interface between BaTi and amorphous ZrO2, with 7 interfacial O atoms per nm² by ML-r²SCAN (remark: a learned potential made the glass) -> unrelaxed work of separation 3.18 J/m²
interface between crystalline InZrN2 and amorphous Al2O3 by ML-r²SCAN (remark: a learned potential made the glass) -> unrelaxed work of separation 1.43 J/m²
interface between crystalline MoScN2 and amorphous Al2O3 by ML-r²SCAN (remark: a learned potential made the glass) -> unrelaxed work of separation 1.46 J/m²
interface between crystalline Hf3PtC4 and amorphous ZrO2 by ML-r²SCAN (remark: a learned potential made the glass) -> unrelaxed work of separation 2.18 J/m²
interface between largely disordered Cr3Zn and amorphous HfO2 by ML-r²SCAN (remark: a learned potential made the glass) -> unrelaxed work of separation 2.75 J/m²
interface between PbTa and amorphous HfO2, with 4.5 interfacial O atoms per nm² by ML-r²SCAN (remark: a learned potential made the glass) -> unrelaxed work of separation 2.03 J/m²
interface between largely disordered Cr3Zr and amorphous ZrO2, with 7 interfacial O atoms per nm² by ML-r²SCAN (remark: a learned potential made the glass) -> unrelaxed work of separation 3.45 J/m²
interface between Lu3Zr and amorphous SiO2 by ML-r²SCAN (remark: a learned potential made the glass) -> unrelaxed work of separation 3.58 J/m²
interface between Zr3Nb and amorphous SiO2 by ML-r²SCAN (remark: a learned potential made the glass) -> unrelaxed work of separation 3.11 J/m²
interface between Tl3Nb and amorphous Al2O3, with 2 interfacial O atoms per nm² by ML-r²SCAN (remark: a learned potential made the glass) -> unrelaxed work of separation 1.19 J/m²
interface between crystalline W3TaC4 and amorphous ZrO2 by ML-r²SCAN (remark: a learned potential made the glass) -> unrelaxed work of separation 1.93 J/m²
interface between largely disordered PtY and amorphous Al2O3, with 7 interfacial O atoms per nm² by ML-r²SCAN (remark: a learned potential made the glass) -> unrelaxed work of separation 3.19 J/m²
largely disordered Zn3Hf on amorphous HfO2 with 4.5 O/nm² between them by ML-r²SCAN (remark: a learned potential made the glass) -> unrelaxed work of separation 3.84 J/m²
interface between AlHf and amorphous HfSiO4 by ML-r²SCAN (remark: a learned potential made the glass) -> unrelaxed work of separation 1.88 J/m²
interface between largely disordered La3Cu and amorphous HfO2, with 4.5 interfacial O atoms per nm² by ML-r²SCAN (remark: a learned potential made the glass) -> unrelaxed work of separation 3.75 J/m²
interface between crystalline Mo3AlC4 and amorphous Al2O3, with 4.5 interfacial O atoms per nm² by ML-r²SCAN (remark: a learned potential made the glass) -> unrelaxed work of separation 2.33 J/m²
interface between crystalline RhW and amorphous HfO2 by ML-r²SCAN (remark: a learned potential made the glass) -> unrelaxed work of separation 2.60 J/m²
interface between Ni3Ag and amorphous SiO2 by ML-r²SCAN (remark: a learned potential made the glass) -> unrelaxed work of separation 0.36 J/m²
interface between Au3Mn and amorphous SiO2 by ML-r²SCAN (remark: a learned potential made the glass) -> unrelaxed work of separation 0.15 J/m²
Ta3Ti on amorphous HfSiO4 by ML-r²SCAN (remark: a learned potential made the glass) -> unrelaxed work of separation 2.63 J/m²
interface between crystalline HfTiC2 and amorphous ZrO2 by ML-r²SCAN (remark: a learned potential made the glass) -> unrelaxed work of separation 2.05 J/m²
interface between CoGa and amorphous ZrO2, with 7 interfacial O atoms per nm² by ML-r²SCAN (remark: a learned potential made the glass) -> unrelaxed work of separation 2.68 J/m²
interface between crystalline RhWN2 and amorphous HfO2, with 7 interfacial O atoms per nm² by ML-r²SCAN (remark: a learned potential made the glass) -> unrelaxed work of separation 3.41 J/m²
interface between Os3Sr and amorphous ZrO2 by ML-r²SCAN (remark: a learned potential made the glass) -> unrelaxed work of separation 2.34 J/m²